Neural-network predictions for real and hypothetical materials (not simulated directly):

crystal; space group; case; theory; remark; result
amorphous 79.5SiO2–13.3Sc2O3–7.2Y2O3 (mol%); -; -; ML-r²SCAN; a learned potential made the glass; estimated band gap (tail states included) 4.48 eV
amorphous Ti50Si25Y25 oxide; -; -; an ML model of a learned potential; -; density 4.06 g cm⁻³
GaSr3Ge3(011) surface; Imm2, no. 44; -; ML-r2SCAN+rVV10; -; work function Φ 2.77 eV
V7F; I4/mmm, no. 139; -; ML-r²SCAN; -; estimated bandgap 0.00 eV
amorphous Ca0.9Al0.1O1.05 on Si; -; -; ML-r2SCAN with hybrid band edges; "a learned potential made the glass; this method failed a lab check"; conduction band lineup (Ca0.9Al0.1O1.05 measured from Si) 1.27 eV
Co2Te3Se; C2/m; (201) surface; ML-r2SCAN+rVV10; -; γ_surf 0.50 J/m^2
tungsten (W); -; dilute limit of Rh doping; ML-r²SCAN; -; E_sol relative to the pure solute element 0.97 eV
Ca5Ag3 on 3C-SiC(110); -; -; ML-r2SCAN with HSE06 band edges; this method failed a lab check; ΦBn 0.74 eV
monolayer MoS2 contacted by TiN(100); -; -; ML-r2SCAN+rVV10 with HSE06 band edges; this method failed a lab check; ΦBn 0.13 eV
interface between Au(111) and WO3(−101); -; -; ML-r2SCAN+rVV10; this method failed a lab check; work of separation W_sep 0.37 J/m^2
GaTaLi2; P4mm, no. 99; -; ML-r²SCAN; -; estimated bandgap 0.00 eV
YPtSb; F-43m; Te on Sb's site, in the growth that favours it most; ML-r2SCAN with HSE06 band edges; further charges may be stable; formation energy with the Fermi level at midgap 0.75 eV
(SCl3)(BCl4); Pnma; (211) surface; ML-r2SCAN+rVV10; -; ionisation energy 7.22 eV
Na3U2Ga15Te15; P1; -; ML-r²SCAN; -; hole mass 3.4 m0
MgZnSiO4; Imma; -; ML-r²SCAN; -; isotopically pure average lattice thermal conductivity at room temperature (r2SCAN, BTE) 17.5 W/m-K
Pb4Ge2Ta2O13(110) surface; C222_1, no. 20; -; ML-r²SCAN; -; ionisation energy 5.77 eV